monoclinic O6 Pb1 Ta2(001) (space group P21/m)
functional: ML-RPBE
RPBE ΔE_ads(*H): 1.1 eV

ML Bi2Te3 in contact with Pt3Sn(111)
functional: ML-r2SCAN+rVV10 with HSE06 band edges
remark: this method failed a lab check
Schottky barrier Φn: -0.5 eV

orthorhombic Ba2 Fe6 Ga1 Si13 Zr9 (space group Fdd2)
functional: ML-DFT (r2SCAN)
predicted bandgap: 0.0 eV

amorphous Y0.9Ho0.1O1.5 on GaN
functional: ML-r2SCAN with hybrid band edges, after melting in r2SCAN
remark: this method failed a lab check; 4f levels left out
conduction band offset of Y0.9Ho0.1O1.5 with respect to GaN: 1.3 eV

orthorhombic Mn1 O2 Pt1 Sr3 Te4 (space group Pbam)
functional: ML-DFT (r2SCAN)
electronic dielectric constant: 10

trigonal O3 Sn2 (space group P-31m)
functional: ML-HSE06 with spin-orbit coupling
predicted bandgap: 2.7 eV

junction between AlP0.125As0.875 and In0.1875Al0.375Ga0.4375As, pseudomorphic on Ge(110)
functional: ML-HSE06 + spin-orbit coupling
remark: this method failed a lab check
conduction band offset of In0.1875Al0.375Ga0.4375As with respect to AlAs0.875P0.125: 0.1 eV

orthorhombic Ag2GeS3(110) on cubic CdS(110), fit 2
functional: ML-r2SCAN+rVV10 with HSE06 band edges
valence band offset of Ag2GeS3 with respect to CdS: 0.7 eV

InAs/In0.25Al0.75As0.125Sb0.875 on AlAs0.3125Sb0.6875(001)
functional: ML-HSE06 + spin-orbit coupling
remark: this method failed a lab check
valence band offset of InAs with respect to In0.25Al0.75As0.125Sb0.875: -0.4 eV

orthorhombic Mn1 Na1 O4 P1 (space group Pnma)
functional: ML-r2SCAN+U
remark: without LO-TO splitting
maximum zone-center phonon frequency (no LO-TO splitting): 1110 cm-1

junction between InAs and MgS0.125Se0.3125Te0.5625, pseudomorphic on In0.555Ga0.445As(001)
functional: ML-HSE06 + spin-orbit coupling
remark: this method failed a lab check
valence band offset of InAs with respect to MgS0.125Se0.3125Te0.5625: 0.9 eV

tetragonal Ag1 Al2 Cu1 Se4 (space group I-4)
functional: ML-r2SCAN, quasi-harmonic to first order
mean linear thermal expansion coefficient at 300 K from r2SCAN: 8 ppm/K

monoclinic Mg1 S2 Se5 Si3 (space group P2/m)
functional: ML-r2SCAN+D4
shear modulus of elasticity: 11 GPa

tetragonal Ba3 Fe2 Mo1 O9 (space group P4mm)
functional: ML-r2SCAN, quasi-harmonic to first order
mean linear thermal expansion coefficient at 300 K from r2SCAN: 12 ppm/K

triclinic Al16 O25 (space group P1)
functional: ML-hybrid DFT (HSE06)
predicted bandgap: 5.9 eV

cubic Cs1 La3 (space group Pm-3m)
functional: ML-DFT (r2SCAN)
formation energy per atom: 0.1 eV per atom